Machine-learning estimates, not calculations

IrSi(011) (Pnma) grown on GeS(001) (Pnma) was studied in ML-estimated r2SCAN+rVV10 (remark: this method failed a lab check: work of separation), where its ideal work of separation equals 1.34 J/m^2.
Co(10-11) (P6₃/mmc) grown on RuB₂(110) (Pmmn) was studied in ML-estimated r2SCAN+rVV10, where its ideal work of separation equals 4.29 J/m^2.
Within ML-estimated r2SCAN+rVV10, ZrO₂(001) (P4₂/nmc) grown on Sb₂Te₃(0001) (R-3m) is found to have an ideal work of separation of 0.35 J/m^2.
R32 Ni3S2(21-31) on Cmcm NbB(001) was studied in ML-estimated r2SCAN+rVV10, where its ideal work of separation equals 2.52 J/m^2.
Ir(110) (Fm-3m) grown on CaCd₂As₂(0001) (P-3m1) was studied in ML-estimated r2SCAN+rVV10 (remark: this method failed a lab check: work of separation), where its ideal work of separation equals 2.74 J/m^2.
Ba₂BiSbO₆(10-14) (R-3) grown on CoO(100) (Fm-3m) was studied in ML-estimated r2SCAN+rVV10, where its ideal work of separation equals 1 J/m^2.
HoRh(110) (Pm-3m) grown on KNdTe₂(0001) (R-3m) was studied in ML-estimated r2SCAN+rVV10 (remark: this method failed a lab check: work of separation), where its ideal work of separation equals 0.31 J/m^2.
Ta₂Ni(110) (I4/mcm) grown on Ho(10-10) (P6₃/mmc) was studied in ML-estimated r2SCAN+rVV10, where its ideal work of separation equals 3.88 J/m^2.
Ti₂GaN(10-11) (P6₃/mmc) grown on TaO₂(110) (P4₂/mnm) was studied in ML-estimated r2SCAN+rVV10, where its ideal work of separation equals 1.87 J/m^2.
Within ML-estimated r2SCAN+rVV10, MoTe₂(001) (P2₁/m) grown on ZrS(001) (P4/nmm) is found to have an ideal work of separation of 0.46 J/m^2.
Within ML-estimated r2SCAN+rVV10, Mg₂Si(110) (Fm-3m) grown on MgH₂(110) (P4₂/mnm) is found to have an ideal work of separation of 1.09 J/m^2.
Within ML-estimated r2SCAN+rVV10, Nb₃Te(110) (Pm-3n) grown on NiSi₂(110) (Fm-3m) is found to have an ideal work of separation of 4.18 J/m^2.